Within ML-r2SCAN+rVV10, Ga(NH3)F3 in Aem2 is found to have a predicted band-gap energy of 6.32 eV.

Within ML-r2SCAN+rVV10, monoclinic Hf3Hg8Pd3Se6S11 in Pc is found to have a predicted band-gap energy of 0.49 eV.